At the ML-r2SCAN level, amorphous Mo72P20Ti8 alloy (remark: a learned potential made the glass; the modulus is about 15% above a fully relaxed glass's) shows a Young's modulus of 186 GPa. According to ML-HSE06 + spin-orbit coupling, BiGeTe3 (No. 162) has a hole mass of 0.301 m_e. According to ML-r2SCAN+rVV10 with HSE06 band edges, nitrogen incorporated on the sulfur sublattice in AlPS4 (No. 112) (remark: further charges may be stable) has a transition level above valence band (0/-1) of 1.23 eV. At the ML-r2SCAN level, Ti3CSb (Cmcm) shows a resistivity at 300 K of 40.7 μΩ cm. At the ML-r2SCAN+rVV10 level, amorphous 52.4HfO2–32.5SiO2–10.5ZrO2–4.7Ta2O5 (mol%) (remark: a learned potential made the glass) shows a formation energy of -3.39 eV/atom. According to ML-r2SCAN+rVV10, the (0001) surface plane of potassium praseodymium selenide (KPrSe2) (No. 166) has a surface energy of 0.54 J/m2. According to ML-r2SCAN, the Y-Sc-In compound YScIn2 (No. 11) has a plasma frequency of 2.93 eV. According to ML-r2SCAN, KGdYCl4 (Cmc21) has a shear modulus of 11.3 GPa. At the ML-r2SCAN level, LaHfSbO6 (No. 163) shows a bulk modulus of 139 GPa. According to ML-HSE06, InPO4 (No. 31) has an electronic permittivity of 2.95. At the ML-r2SCAN+rVV10 level, Y2Sc4Sb3S3 (Pnma) shows a bulk modulus of 86 GPa. According to ML-r2SCAN, the (101) surface of Ca2MnGe2O7 (P-421m) has an ionization potential of 4.35 eV.